Surrogate-model predictions for known or invented materials (not calculations):

Q: What does ML-r²SCAN+rVV10 give for P63/mmc V2AlC(0001) on I41/amd CaCrO4(101) (remark: this method failed a lab check)?
A: The ideal work of separation (W_sep) is 3.05 J/m2.

Task: estimate the ML-DFT-HSE06 result for FeGa2GeO6 (C2/c, monoclinic).
Answer: high-frequency relative permittivity 3.72